Machine-learning estimates, not calculations

Q: What does ML-estimated r2SCAN meta-GGA give for Sn migration by the vacancy mechanism in SiC in P63mc (4H, on Si's site, paired with a vacancy of Si, charge +1)?
A: The migration barrier is 6.4 eV.